Pd₂Ru₂Ti₃(110) surface (I4/mmm, no. 139) | ML-r²SCAN | workfunction 4.46 eV
LiW3N6 (P63/mcm), (0001) surface | ML-r²SCAN | workfunction 4.80 eV